crystal & symmetry & system & functional & remark & result \\
\hline
GeAsP & P2$_{1}$, #4 & - & ML-r2SCAN+rVV10 and r2SCAN & - & largest shear d 5.3 pC/N \\
MoTe & Fm$\bar{3}$m, #225 & - & ML-DFT (r2SCAN) & - & bulk over shear modulus 2.95 \\
Pd$_{2}$Au & Pnma, #62 & - & ML-DFT (r2SCAN) & - & cohesive energy 3.94 eV/atom \\
SnSeO$_{4}$ & I4/mcm, #140 & - & ML-r2SCAN+rVV10 & - & density 5.49 g/cm³ \\
Au(001) on LiGaO2(010) (β-NaFeO2 structure) & - & - & ML-r2SCAN+rVV10 & this method failed a lab check & contact angle 108 degrees \\
Mg$_{2}$BeZnS$_{4}$ & I$\bar{4}$2m, #121 & antisite Mg on the Zn sublattice, under the most favorable growth conditions for the defect & ML-r2SCAN+rVV10 with HSE06 band edges & further charges may be stable & formation energy with Fermi level at valence band top (charge +2) 0.51 eV \\
Zr$_{3}$N$_{2}$ & R$\bar{3}$m, #166 & - & ML-optB86b-vdW & - & magnetic moment 0.000 μB per atom \\
Ge$_{2}$WF$_{8}$ & P$\bar{1}$, #2 & - & ML-r2SCAN+U+rVV10 and HSE06 & - & total infrared intensity 4156 km/mol \\